- CaLa6V4Ge15Se4 (#38): ML-r2SCAN estimated VBM–CBM gap 0.00 eV
- Y28Be12In7Co8 (#216): ML-r2SCAN estimated VBM–CBM gap 0.00 eV
- Ba5Zr9Ge2N6O16 (#19): ML-r2SCAN estimated VBM–CBM gap 1.97 eV
- MoW2Au (#160): ML-r2SCAN estimated VBM–CBM gap 0.00 eV
- SrO3 (#41): ML-rev-vdW-DF2 estimated VBM–CBM gap 2.39 eV
- Zr2SnGeO8 (#82): ML-r2SCAN+rVV10 estimated VBM–CBM gap 4.03 eV
- CdPdIn2Te4 (#121): ML-r2SCAN estimated VBM–CBM gap 0.00 eV
- BaCo2(PO4)2 (R-3): ML-r2SCAN+U estimated VBM–CBM gap 3.17 eV
- AgBi2RuO6 (#9): ML-r2SCAN estimated VBM–CBM gap 0.57 eV
- Na2Zr4O9 (#87): ML-r2SCAN+rVV10 estimated VBM–CBM gap 4.37 eV
- Y2Rh3IrGa4 (#115): ML-r2SCAN estimated VBM–CBM gap 0.00 eV
- AlFe10Mo2Ir2W (#65): ML-PBEsol estimated VBM–CBM gap 0.00 eV